At the ML-HSE06 + spin-orbit coupling level, the ZnSSe (Se fraction 0.6875)/InAlAs (In fraction 0.3125) interface grown on GaAs(001) (remark: this method failed a lab check) shows a valence band step from In0.3125Al0.6875As to ZnS0.3125Se0.6875 of -0.85 eV. According to ML-HSE06 + spin-orbit coupling, the AlN/InAlN (In fraction 0.3125) interface grown on GaN(10−10) (remark: this method failed a lab check) has a valence band step from In0.3125Al0.6875N to AlN of -0.53 eV.